# A fitted model's guesses for possibly hypothetical materials (not first-principles results)

K-doped hcp-Co at 400 K / ML-r²SCAN / free energy of solute segregation to grain boundaries: -1.77 eV
Zn in Ta at 600 K / ML-r²SCAN / free energy of solute segregation to grain boundaries: -0.81 eV
Bi-doped Ru at 600 K / ML-r²SCAN / free energy of solute segregation to grain boundaries: -1.05 eV
Al-doped Mo at 500 K / ML-r²SCAN / free energy of solute segregation to grain boundaries: -0.25 eV